{"compound": "non-crystalline Zn₀.₇₁La₀.₂₉O₀.₂₅N₀.₆", "method": "ML-r²SCAN+rVV10", "remark": "a learned potential made the glass", "formation energy [eV/atom]": -1.1}
{"compound": "non-crystalline Ga₀.₄₄Zr₀.₃₅La₀.₂₁O₀.₆₄N₀.₆₉", "method": "ML-r²SCAN+rVV10", "remark": "a learned potential made the glass", "dens. [g/cc]": 5.6}
{"compound": "Bi₂Se₂Te", "space_group": "#160", "system": "Bi_Te + Te_Bi antisite pair, charge: 0", "method": "ML-r²SCAN+rVV10", "energy required to interchange two atoms on nearby lattice sites [eV]": 1.5}
{"compound": "Be3GaH", "space_group": "P21", "method": "ML-r2SCAN", "incompressibility [GPa]": 94}
{"compound": "GaMg₂SiSr", "space_group": "#156", "method": "ML-r2SCAN", "incompressibility [GPa]": 47}
{"compound": "Sc6CN2", "space_group": "C2/m", "method": "ML-HSE06", "predicted band gap E_g [eV]": 0.0}
{"compound": "interface of β-Ga₂O₃ with β-(AlₓGa₁₋ₓ)₂O₃ (x = 0.75) (substrate: β-Ga₂O₃(010))", "method": "an ML model of a dielectric-dependent hybrid+SOC", "remark": "this method failed a lab check", "ΔE_v (first layer relative to the second layer) [eV]": 0.1}
{"compound": "NScTh (100) surface", "space_group": "#12", "method": "ML-PBEsol", "E_vac − E_F [eV]": 3.2}
{"compound": "non-crystalline ZnO-BaO-Ga₂O₃ (molar ratio 50.9:33.5:15.6)", "method": "ML-r²SCAN+rVV10", "remark": "a learned potential made the glass", "formation energy [eV/atom]": -2.1}
{"compound": "non-crystalline P₂O₅-SiO₂-TiO₂ (molar ratio 39.9:50.3:9.8)", "method": "ML-r2SCAN", "remark": "a learned potential made the glass", "static dielectric constant ε_0": 5.3}
{"compound": "Bi₂CsO₆ (010) surface", "space_group": "#65", "method": "ML-r2SCAN", "E_vac − E_F [eV]": 4.6}
{"compound": "interface of GaAs₁₋ₓSbₓ (x = 0.4375) with GaAs₁₋ₓSbₓ (x = 0.3125) (substrate: GaAs(001))", "method": "ML-HSE06+SOC", "remark": "this method failed a lab check", "ΔE_c (second layer relative to the first layer) [eV]": -0.1}